compound & symmetry & case & method & result \\
\hline
CdNiAu4O8 & I41/a & temperature: 300 & ML-r²SCAN & κ_L (avg., isotopically pure, 300 K, r2SCAN-BTE) 5.4 W/(m K) \\
monoclinic NaC4O2N2H3S & C2/m, no. 12 & calculated at 300 K & ML-r²SCAN & κ_lat without phonon-isotope scattering 1.40 W/(m K) \\
Ca4IrO6 & R-3c & at 300 K & ML-r²SCAN & κ_lat without phonon-isotope scattering 3.5 W/(m K) \\
monoclinic Ca3Ga2As4 & C2/c, no. 15 & calculated at 300 K & ML-r2SCAN+rVV10 & κ_lat without phonon-isotope scattering 1.76 W/(m K) \\
monoclinic RbLiPbSe2 & C2/m, no. 12 & calculated at 300 K & ML-r2SCAN+rVV10 & κ_lat without phonon-isotope scattering 0.83 W/(m K) \\
tetragonal ordered CdSe0.2S0.8 & I4/mmm, no. 139 & - & ML-r²SCAN & κ_L (avg., isotopically pure, 300 K, r2SCAN-BTE) 2.33 W/(m K) \\
monoclinic GaSi31O64 & C2, no. 5 & calculated at 300 K & ML-r²SCAN & κ_lat without phonon-isotope scattering 2.93 W/(m K) \\
rhombohedral ScInNiO6 & R3m, no. 160 & calculated at 300 K & ML-r²SCAN & κ_lat without phonon-isotope scattering 7.4 W/(m K) \\
CaSn3Se4 & Pm & temperature: 300 & ML-r2SCAN+rVV10 & κ_L (avg., isotopically pure, 300 K, r2SCAN-BTE) 1.17 W/(m K) \\
trigonal CuTaPbF6 & P312, no. 149 & calculated at 300 K & ML-r2SCAN+U & κ_lat without phonon-isotope scattering 0.69 W/(m K) \\
triclinic TaAl3V12Ga6O46 & P-1, no. 2 & calculated at 300 K & ML-r²SCAN & κ_lat without phonon-isotope scattering 3.5 W/(m K) \\
cubic K3Y3Sb4 & I-43d, no. 220 & temperature: 300 & ML-r²SCAN & κ_L (avg., isotopically pure, 300 K, r2SCAN-BTE) 1.04 W/(m K) \\
MgNi2F6 & P-31m & at 300 K & ML-r2SCAN+U & κ_lat without phonon-isotope scattering 11.5 W/(m K) \\
tetragonal Cd2SnSe4 & I-42m, no. 121 & - & ML-r2SCAN+rVV10 & κ_L (avg., isotopically pure, 300 K, r2SCAN-BTE) 2.87 W/(m K) \\
triclinic SrAl2(P2O7)2 & P-1, no. 2 & calculated at 300 K & ML-r2SCAN+U & κ_lat without phonon-isotope scattering 4.3 W/(m K) \\
schafarzikite-type CoSb2O4 & - & calculated at 300 K & ML-r2SCAN+U & κ_lat without phonon-isotope scattering 2.71 W/(m K) \\
BaAg2SiSe2S2 & Fmm2 & temperature: 300 & ML-r2SCAN+rVV10 & κ_L (avg., isotopically pure, 300 K, r2SCAN-BTE) 0.75 W/(m K) \\
cubic NaSrP & F-43m, no. 216 & - & ML-r2SCAN+rVV10 & κ_L (avg., isotopically pure, 300 K, r2SCAN-BTE) 5.7 W/(m K) \\
orthorhombic PbErCuSe3 & Pnma, no. 62 & - & ML-r2SCAN+rVV10 & κ_L (avg., isotopically pure, 300 K, r2SCAN-BTE) 0.71 W/(m K) \\
orthorhombic Rb4Mg12ZnAs10 & Cmcm, no. 63 & - & ML-r²SCAN & κ_L (avg., isotopically pure, 300 K, r2SCAN-BTE) 1.32 W/(m K) \\
CuCrO4 & P21/m & at 300 K & ML-r²SCAN & κ_lat without phonon-isotope scattering 4.1 W/(m K) \\
orthorhombic RaLu3AlMoO10 & Pbcn, no. 60 & calculated at 300 K & ML-r²SCAN & κ_lat without phonon-isotope scattering 2.47 W/(m K) \\
monoclinic Ti2CoRhBi2 & Pm, no. 6 & - & ML-r²SCAN & κ_L (avg., isotopically pure, 300 K, r2SCAN-BTE) 9.8 W/(m K) \\
trigonal NaPdAlF6 & P-31c, no. 163 & calculated at 300 K & ML-r²SCAN & κ_lat without phonon-isotope scattering 3.7 W/(m K) \\